Neural-network predictions for known or invented materials (not first-principles results).

Q: What does ML-r2SCAN+rVV10 shifted to the HSE06 gap give for GaIn7Sb8 (space group F-43m, #216)?
A: The predicted onset–gap separation (E_onset − E_gap) is 0.111 eV.